ML-r2SCAN+U predicts that Li2NiCoF6 (P-31m) has a hole mass of 21 m_e.

ML-r2SCAN+rVV10 predicts that Rb2MnSnTe4 (Fddd) has a hole mass of 2.2 m_e.

ML-r2SCAN+rVV10 gives C12H17NS (P2_1, monoclinic) a hole mass of 9 m_e.

ML-DFT-r2SCAN gives RbH2AsO4 (P2_1/c, monoclinic) a hole mass of 21 m_e.

ML-r2SCAN+rVV10 gives Mg4MnTe5 (C2, monoclinic) a hole mass of 1.6 m_e.

ML-r2SCAN+U+rVV10 predicts that Ti2BiF6 (C2/m, monoclinic) has a hole mass of 4 m_e.

ML-r2SCAN+rVV10 gives Rb2KTlI6 (P2_1/c, monoclinic) a hole mass of 4 m_e.

ML-DFT-r2SCAN predicts that NaSmP4O12 (P1, triclinic) has a hole mass of 14 m_e.

ML-r2SCAN+rVV10 predicts that Ba2LaIn3Te8 (I-4, tetragonal) has a hole mass of 0.7 m_e.

ML-r2SCAN+rVV10 gives AgInSiS4 (I-4, tetragonal) a hole mass of 1.9 m_e.

ML-r2SCAN+rVV10 predicts that TlScCl4 (P2/c) has a hole mass of 1.4 m_e.

ML-r2SCAN+U predicts that Al2Cr(NO4)3 (R-3c) has a hole mass of 7 m_e.

ML-r2SCAN+rVV10 gives KAg2As2Se2O6F9 (P21) a hole mass of 8 m_e.

ML-DFT-r2SCAN gives CeBN2 (P-1) a hole mass of 17 m_e.

ML-r2SCAN+rVV10 gives Rb2AsH (R-3, rhombohedral) a hole mass of 5 m_e.

ML-r2SCAN+rVV10 gives TlSb(PO4)2 (P-4m2, tetragonal) a hole mass of 2.8 m_e.

ML-DFT-r2SCAN predicts that RbK2Mg3H9 (R-3m, rhombohedral) has a hole mass of 1.1 m_e.

ML-DFT-r2SCAN gives RbYb(NH2)4 (C2/c) a hole mass of 9 m_e.

ML-DFT-r2SCAN gives BRa2CuO5 (Pnma) a hole mass of 5 m_e.

ML-r2SCAN+U+rVV10 predicts that Mg3Ta4Co2F30 (P-1) has a hole mass of 48 m_e.

ML-r2SCAN+rVV10 gives USiTe3 (R-3, rhombohedral) a hole mass of 2.9 m_e.

ML-DFT-r2SCAN gives RhO(OH) (Pmn2_1, orthorhombic) a hole mass of 2.3 m_e.

ML-r2SCAN+rVV10 predicts that Ca(SH)2 (Pnnm) has a hole mass of 1.2 m_e.

ML-DFT-r2SCAN gives ScIn7O12 (R3, rhombohedral) a hole mass of 5 m_e.